* Ca$_{3}$Cu$_{2}$Al$_{9}$ (space group P$\bar{3}$m1, trigonal): ML-DFT-r2SCAN interband ε2 (5 eV) 4.8
* Mg$_{2}$Ag$_{3}$AlSn$_{4}$ (space group P$\bar{4}$m2, tetragonal): ML-DFT-r2SCAN interband ε2 (5 eV) 3.6
* Y3Al11GaCu2Pt2 (space group Immm): ML-DFT-r2SCAN interband ε2 (5 eV) 7.8
* Pd2Cu3 (space group I4/mmm): ML-DFT-r2SCAN interband ε2 (5 eV) 5.3
* Hf5Mn4Al (space group Ima2): ML-DFT-r2SCAN interband ε2 (5 eV) 9
* Sc$_{3}$B$_{2}$Zn (space group P4/mmm, tetragonal): ML-DFT-r2SCAN interband ε2 (5 eV) 7.2
* Sc$_{2}$TaVC$_{4}$ (space group P$\bar{6}$2m, hexagonal): ML-DFT-r2SCAN interband ε2 (5 eV) 10
* BaLaZnTl (space group F$\bar{4}$3m, cubic): ML-DFT-r2SCAN interband ε2 (5 eV) 5.0
* La$_{2}$Rh$_{3}$CuGe$_{4}$ (space group P$\bar{4}$m2, tetragonal): ML-DFT-r2SCAN interband ε2 (5 eV) 8.0
* Co$_{5}$Cu$_{4}$Ge (space group P4/mmm, tetragonal): ML-DFT-r2SCAN interband ε2 (5 eV) 6.9
* Au$_{2}$Pd$_{4}$In$_{3}$ (space group P$\bar{3}$m1, trigonal): ML-DFT-r2SCAN interband ε2 (5 eV) 6.3
* BaMgHg3Pd6 (space group P4/mmm): ML-DFT-r2SCAN interband ε2 (5 eV) 4.5